Predictions of a model fitted to DFT for materials that may not exist (not first-principles results)

We ran ML-r2SCAN on Ga2Al (P4/mmm) and found that its CIE L* is 94.

We ran ML-r2SCAN on SrGaCu2P6Rh (I4_1/a) and found that its CIE L* is 71.

We ran ML-r2SCAN on DyNi3Be2 (P6/mmm) and found that its CIE L* is 83.

When Ag2MoRh4Se (P4/nmm) is calculated with ML-r2SCAN, the CIE L* is 83.

When Mg4ZrAl5 (P4/mmm) is calculated with ML-r2SCAN, the CIE L* is 87.

When LaZrTiIr2 (I-4m2) is calculated with ML-r2SCAN, the CIE L* is 75.

We ran ML-r2SCAN on Pd8As (I4/mmm) and found that its CIE L* is 86.

When CaLaSn10Sb2 (R-3) is calculated with ML-r2SCAN, the CIE L* is 87.

We ran ML-r2SCAN on Sc4Pd3In (Cmmm) and found that its CIE L* is 68.

We ran ML-r2SCAN on ScCuZn4 (I4/mcm) and found that its CIE L* is 81.

We ran ML-r2SCAN on BaNiIn6 (P4/mmm) and found that its CIE L* is 82.

When Sc3Mg2Pd3 (Immm) is calculated with ML-r2SCAN, the CIE L* is 78.

When Sr2Ir4GeSb3 (P-4m2) is calculated with ML-r2SCAN, the CIE L* is 75.

We ran ML-r2SCAN on LaCu2Zn (R-3m) and found that its CIE L* is 82.

When CoRuGaGe (P2/c) is calculated with ML-r2SCAN, the CIE L* is 76.

When Sr6PdMg (I4/mmm) is calculated with ML-r2SCAN, the CIE L* is 84.

We ran ML-r2SCAN on Ti3Co20Si3Ge3 (Imm2) and found that its CIE L* is 80.

We ran ML-r2SCAN on Au6ZnAl (P4/mmm) and found that its CIE L* is 82.

When BaZr2Nb (C2/m) is calculated with ML-r2SCAN, the CIE L* is 79.

We ran ML-r2SCAN on La2RhCu6Al3 (P2/m) and found that its CIE L* is 79.

When ZrTiPd2 (Fm-3m) is calculated with ML-r2SCAN, the CIE L* is 73.

When Hf2Ni2Ga (P4_2/mnm) is calculated with ML-r2SCAN, the CIE L* is 78.

We ran ML-r2SCAN on ScHf2Pd4Ge4 (Immm) and found that its CIE L* is 75.

When ZrSnSb2 (Pm) is calculated with ML-r2SCAN, the CIE L* is 80.